| formula | symmetry | system | theory | surface energy [J/m²] |
|---|---|---|---|---|
| LaRuZn3(1 1 0) | #11 | - | ML-DFT-r2SCAN | 1.06 |
| C5H10ErNO8 | P21 | (100) surface | ML-r²SCAN+rVV10 | 0.37 |
| GdZrGaSi3(21-31) | #160 | - | ML-DFT-r2SCAN | 1.15 |
| Co16CuB15Se32(1 1 0) | #82 | - | ML-DFT-r2SCAN | 0.48 |
| CaV2Zn3GaAu | Cm | (110) surface | ML-DFT-r2SCAN | 1.26 |
| BaLi2HgF6 | Cmmm | (111) surface | ML-DFT-r2SCAN | 0.39 |
| BaGa2TiO6(1 3 0) | #15 | - | ML-DFT-r2SCAN | 0.87 |
| CsGa4O(OH)3F8 | Cm | (11-1) surface | ML-DFT-r2SCAN | 0.56 |
| Nb6NiSi | Pm-3 | (221) surface | ML-DFT-r2SCAN | 2.34 |
| BaLaTaO5(0 0 1) | #2 | - | ML-DFT-r2SCAN | 0.66 |
| LiGeNbO5(0 0 1) | #15 | - | ML-DFT-r2SCAN | 0.98 |
| FeAl24B7N32(-1 1 2) | #1 | - | ML-DFT-r2SCAN | 2.11 |
| HfMn2AlGa3(1 1 0) | #139 | - | ML-DFT-r2SCAN | 1.48 |
| W7Tc | P4/mmm | (103) surface | ML-DFT-r2SCAN | 3.57 |
| Mg2ZnN2(1 0 1) | #139 | - | ML-DFT-r2SCAN | 1.15 |
| TlYIn2N2 | P63/mmc | (20-21) surface | ML-DFT (LDA) | 0.76 |